Estimated by a model fitted to DFT

cubic yttrium sesquioxide (Ia-3, No. 206), vacancy–As complex (V_{Y}–As_{Y})
functional: estimated HSE06
binding energy Eb (positive means attraction) for EF at midgap: 1.87 eV